Machine-learning estimates (not first-principles results).

interface of HgTe with Hg<sub>0.375</sub>Cd<sub>0.625</sub>S<sub>0.25</sub>Te<sub>0.75</sub> on CdTe(001) by ML-HSE06 + SOC (remark: this method failed a lab check) → conduction band discontinuity ΔE<sub>c</sub> (positive if higher in Hg<sub>0.375</sub>Cd<sub>0.625</sub>S<sub>0.25</sub>Te<sub>0.75</sub>) 0.3 eV
interface of Si with Al<sub>0.5625</sub>Ga<sub>0.4375</sub>As<sub>0.6875</sub>P<sub>0.125</sub>Sb<sub>0.1875</sub> on Si<sub>0.25</sub>Ge<sub>0.75</sub>(001) by ML-HSE06 + SOC (remark: this method failed a lab check) → conduction band discontinuity ΔE<sub>c</sub> (positive if higher in Al<sub>0.5625</sub>Ga<sub>0.4375</sub>As<sub>0.6875</sub>P<sub>0.125</sub>Sb<sub>0.1875</sub>) 0.7 eV
interface of InGaAs (In content 93.75%) with ZnCdSe (Zn content 31.25%) on InP(110) by ML-HSE06 + SOC (remark: this method failed a lab check) → conduction band discontinuity ΔE<sub>c</sub> (positive if higher in Zn<sub>0.3125</sub>Cd<sub>0.6875</sub>Se) 0.3 eV
Al0.4375Ga0.5625Sb/In0.1875Al0.0625Ga0.75Sb on AlAs(001) by ML-HSE06 + SOC (remark: this method failed a lab check) → conduction band discontinuity ΔE<sub>c</sub> (positive if higher in In<sub>0.1875</sub>Al<sub>0.0625</sub>Ga<sub>0.75</sub>Sb) 0.0 eV